Estimates for ideal, clean interfaces

| formula | functional | remark | work of interfacial separation [J m⁻²] |
|---|---|---|---|
| YB₆(110) grown on CuInSe₂(110) | ML-predicted r²SCAN+rVV10 | this method failed a lab check: work of separation | 1.6 |